# Values estimated by a neural network for real and hypothetical materials

[ML-r2SCANh] CeGa3N4 (Cm) (remark: without LO-TO splitting): highest-frequency Γ mode without LO–TO splitting = 706 cm⁻¹
[ML-r2SCAN+rVV10] CsCl(100)/YCuS₂(100) junction (remark: this method failed a lab check): work of separation = 0.47 J/m²